To the reader: each result here is what a machine-learned model estimates the named functional would give, not a calculation or measurement. Some random noise has been added.

The surrogate r2SCAN+rVV10 data give the relaxed work of adhesion for Y-ended YB2(11-21) (aluminium diboride structure) coated with RuAl(110), with 9.1e14 H atoms per square centimetre at the boundary (remark: this method has passed no lab check, and failed one on pairs that react) as 2.4 J/m2.
Estimated interfacial work of separation for Pt(001) deposited over 1.3e15 atoms/cm² of S on lithium niobate-type LiTaO3(10-10) (remark: not checked against measurements) (surrogate r2SCAN): 0.2 J/m².
At the surrogate r2SCAN level, the relaxed separation energy per unit area for the Mo(110)-on-Na2O(111) (antifluorite structure) interface carrying 8.7e14 F atoms per square centimetre (remark: not checked against measurements) is 0.5 J/m2.
The surrogate r2SCAN data give the relaxed interfacial work of separation for Al3Sc(111) on rock salt-type HfC(001) with 9.3e14 Cr atoms per square centimetre where the two meet (remark: not checked against measurements) as about 2.9 J/m².
Question: For the Ag(111)/ζ-Fe2N-type W2C(111) interface with an amount of Cr equivalent to 2/3 ML (remark: not checked against measurements), what is the interfacial work of separation in surrogate r2SCAN? Answer: about 2.5 J/m².
Surrogate r2SCAN | Ba(110) bonded to Zr-ended ZrB2(0001) (aluminium diboride structure) with H at 9.6 atoms per nm² in between (remark: not checked against measurements) | relaxed work of adhesion | about 1.03 J/m2
